These calculated values have been blurred a little, so none is exact

At the approximate HSE06 level, Te at an As site next to a missing In atom in CuAu-I ordered InGaAs2 (an ordered alloy) (remark: v_In can rearrange into a lower defect) shows an energy released by the reaction Te_As(+1) + v_In(-1) → Te_As–v_In(0) of 0.55 eV.

According to approximate HSE06, the C_O-W_Hf pair in monoclinic HfO2 (P21/c) (remark: C_O–W_Hf(+5) has rearranged away from the named sites; C_O–W_Hf can rearrange into a lower defect) has an energy released by the reaction C_O(+3) + W_Hf(+2) → C_O–W_Hf(+5) of 0.31 eV.

At the approximate HSE06 level, a nearest-neighbor pair of a hydrogen atom at an interstitial site and a vacant oxygen site in rutile GeO2 shows a fixed-charge binding energy (q = +3) of 0.16 eV.

At the approximate HSE06 level, a vacancy of N next to interstitial H in bulk hexagonal BN shows a binding energy (positive if they attract) (v_N(+1) + H_i(+1) → v_N–H_i(+2)) of 0.01 eV.

According to approximate HSE06, the first-neighbour pair formed by the F_i defect and the F interstitial in alpha-quartz SiO2 (P3221) (remark: F_i can rearrange into a lower defect) has a binding energy when E_F lies at mid-gap of -0.53 eV.

At the approximate HSE06 level, a nearest-neighbor pair of a missing C atom and P replacing a Si atom in 4H-SiC shows a pair binding energy (P_Si(+1) + v_C(+1) → P_Si–v_C(+2)) of 0.01 eV.

According to approximate HSE06, a nearest-neighbor pair of an oxygen vacancy and a niobium atom occupying a zirconium site in monoclinic ZrO2 has a charge-conserving binding energy for Nb_Zr(-1) + v_O(-1) → Nb_Zr–v_O(-2) of 0.45 eV.

According to approximate HSE06, N at an interstitial site and S occupying one N site on neighbouring sites in w-AlN has a complex binding energy, S_N(+1) + N_i(0) → S_N–N_i(+1) of -0.49 eV.

According to approximate HSE06, C on N's site next to a vacancy of Ga in wurtzite GaN (P63mc) (remark: C_N–v_Ga(0) can rearrange into a lower defect; C_N–v_Ga can rearrange into a lower defect) has a complex binding energy, C_N(0) + v_Ga(0) → C_N–v_Ga(0) of 2.58 eV.

According to approximate HSE06, N occupying one O site as a nearest neighbour of Ta on the Hf sublattice in Hf0.5Zr0.5O2 in hafnia's polar orthorhombic form, with Hf and Zr in alternate (001) planes has a fixed-charge binding energy for N_O(+2) + Ta_Hf(+1) → N_O–Ta_Hf(+3) of 0.01 eV.

At the approximate HSE06 level, the Sc_Mg-Ti_Mg complex in rock-salt MgO shows a binding energy of the pair in charge state +2 of -0.53 eV.

According to approximate HSE06, Mg on Al's site next to N on O's site in corundum (Al2O3) (remark: Mg_Al–N_O(+4) can rearrange into a lower defect; Mg_Al–N_O(+4) may not be converged) has a defect-pair binding energy for Mg_Al(+1) + N_O(+3) → Mg_Al–N_O(+4) of 2.05 eV.

According to approximate HSE06, magnesium on the aluminum site beside a hafnium atom occupying an aluminum site in rhombohedral LaAlO3 has a binding energy of the complex formed via Hf_Al(+1) + Mg_Al(-1) → Hf_Al–Mg_Al(0) of 0.49 eV.

According to approximate HSE06, a nearest-neighbor pair of a H atom at an interstitial site and a vacant O site in rutile SnO2 (remark: the atom fills the vacancy) has a neutral-state association energy of 0.63 eV.

At the approximate HSE06 level, Cl on Se's site next to P on Se's site in 2H-WSe2 (P63/mmc) shows a binding energy, neutral complex from neutral partners of 1.85 eV.

At the approximate HSE06 level, a nearest-neighbor pair of a W atom occupying an In site and a C atom occupying an O site in bixbyite In2O3 (remark: C_O(+6) may not be converged; a level of C_O–W_In may be missing) shows an equilibrium binding energy at mid-gap of -3.61 eV.